ML estimates for materials that may not exist

ML-r²SCAN+rVV10 predicts that orthorhombic V2C(010) deposited on hexagonal WC(11-20) has a contact potential of -1.2 eV.